{"formula": "Hg3Te2Cl2", "sg": "I213", "xc": "ML-r2SCAN+rVV10", "remark": "without LO-TO splitting", "highest Γ-point phonon frequency [cm⁻¹]": 197}